Properties predicted by machine learning for materials that may not exist.

ML-r2SCAN+rVV10 run on Sr(001) on La-ended La2SiO5(010) (X1 oxyorthosilicate structure) (remark: this method failed a lab check) finished: separation work = 0.8 J m-2
ML-HSE06 + spin-orbit coupling run on Ge0.5Si0.5/Mg0.6875Zn0.3125Te (substrate: Si0.8125Ge0.1875(001)) (remark: this method failed a lab check) finished: CBM of the second layer relative to the first layer = 0.2 eV